Machine-learning estimates, not calculations

Formula & Case & Theory & Migration barrier [eV] \\
\hline
Ge & W on the Ge site paired with a Ge vacancy, q = 0, diamond-cubic & estimated HSE06 & 1.91 \\